Crystal & Symmetry & Case & Theory & Remark & Result \\
\hline
BiHfO3F & P-1 & - & ML-r2SCAN+rVV10 & - & bulk modulus 79 GPa \\
BaTe2 & I4/mcm & As on Te's site & ML-DD-RSH-CAM & further charges may be stable & transition level above valence band (0/-1) 0.38 eV \\
AlTaO$_{4}$ & I4$_{1}$md, tetragonal & missing O atom (v$_\text{O}$) & ML-r2SCAN with HSE06 band edges & further charges may be stable & transition level above valence band (+1/0) 3.89 eV \\
V$_{4}$W$_{3}$Rh (101) & Pmmm, orthorhombic & - & ML-r2SCAN & - & work function 4.03 eV \\
amorphous Mo71La29 oxynitride with 68% N & - & - & ML-r2SCAN+rVV10 & a learned potential made the glass & formation energy -1.58 eV/atom \\
CuGa2 on GaN(000-1) & - & - & ML-r2SCAN with HSE06 band edges & this method failed a lab check & electron barrier 0.68 eV \\
Mg$_{6}$CrO$_{8}$ & Fm$\bar{3}$m, cubic & - & ML-r2SCAN+U & - & hole mass 6.2 m_e \\
Sr(111) on Ga-ended Ti2GaC(0001) (211 MAX structure) & - & - & ML-r2SCAN+rVV10 & this method failed a lab check & work of separation 1.83 J/m² \\
Mn2MgSnTe4 & I-42m & neutral Mn vacancy, Mn-rich & ML-r2SCAN+rVV10 & - & formation energy 1.24 eV \\
Pd$_{4}$Al & I4/m, tetragonal & - & ML-r2SCAN & - & shear modulus 48.0 GPa \\
Zr$_{2}$CuGa$_{3}$ & P6$_{3}$/mmc, hexagonal & - & ML-r2SCAN & - & formation energy -0.56 eV per atom \\
La$_{3}$O$_{4}$Br & Cmcm, orthorhombic & - & ML-r2SCAN & - & hole mass 3.17 m_e \\
RbHoMnSe$_{3}$ & Cmcm, orthorhombic & at 300 kelvin & ML-r2SCAN+rVV10 & - & isotopically pure lattice thermal conductivity 1.55 W/(m K) \\
Ag(111) on Ti-ended CaTiO3(010) (orthorhombic perovskite structure) & - & - & ML-r2SCAN+rVV10 with HSE06 band edges & - & electron barrier 0.41 eV \\
Ag$_{2}$AuAlF$_{6}$ & C2/m, monoclinic & - & ML-r2SCAN & - & static dielectric constant 7.5 \\
amorphous Sb65P13Te22 & - & - & ML-r2SCAN with HSE06's shift & a learned potential made the glass; this method failed a lab check & estimated Tauc gap 0.27 eV \\